Estimates, from a fitted model

For each compound: ML-estimated polycrystalline bulk modulus [GPa]; ML-estimated Debye temperature θ_D [K]; ML-estimated enthalpy of formation from the elements [eV/atom]
Mg1.8Cd0.2Hg 46.9 219 -0.19
RbMnCl3 24.1 216 -1.9
VW2 (Fd-3m) 278 354 -0.01
NaCr2P6ClO19 42.7 456 -2.4
RhRu2 289 506 0.02
O4SnTe0.03W0.97 58 288 -1.9
CrPb3Br2OF9 30.7 169 -2.1
Zn4Ru2O9 156 432 -1.4
YCaO3 117 479 -3.4
Bi0.61Sb0.39 (R-3m) 35.8 144 -0.03
Ni0.91Sn0.09 182 395 -0.09
ZrW0.1Mo0.9Fe 170 326 -0.18
FeIO 35.0 211 -1.1
MoOSe 68 317 -1.3
copper metastannate (CuSnO3) 90 393 -1.4
SrLa2Sm2O7 117 386 -3.7